# A fitted model's guesses for known or invented materials

## orthorhombic Sc2Se3(001)/tetragonal AcOCl(001) junction
ML-r²SCAN+rVV10 results
smallest cross-interface atomic separation: 2.57 Å